ML estimates for possibly hypothetical materials.

hexagonal Be12Rh3MgLa2 (P6/mmm) | ML-r²SCAN | ρ(300 K) 26.2 uOhm cm
Y9Ni8Pt4 (P4/mbm) | ML-r²SCAN | ρ(300 K) 59 uOhm cm